Estimates from a network trained on simulations for real and hypothetical materials

| formula | space group | functional | predicted absorption onset relative to the band gap [eV] |
|---|---|---|---|
| K2PdAs2Se6 | P-3 | ML-r²SCAN+rVV10 shifted to the HSE06 gap | 0.34 |
| rhombohedral Cr2MnNiO6 | R3 | ML-r²SCAN+U shifted to the HSE06 gap | 0.09 |
| orthorhombic VNiK2S4 | Fddd | ML-r²SCAN shifted to the HSE06 gap | 0.08 |
| rhombohedral NpNaBr6 | R-3 | ML-r²SCAN+rVV10 shifted to the HSE06 gap | 0.12 |
| cubic LuNaRb2Cl6 | Fm-3m | ML-r²SCAN+rVV10 shifted to the HSE06 gap | 0.17 |
| monoclinic IrTl9Np2Na6O18 | P21 | ML-r²SCAN shifted to the HSE06 gap | 0.15 |
| tetragonal Co2Ca3O4Cl2 | I4/mmm | ML-r²SCAN+U shifted to the HSE06 gap | 0.67 |
| monoclinic PbNaSbO3 | P21/m | ML-r²SCAN+rVV10 shifted to the HSE06 gap | 0.35 |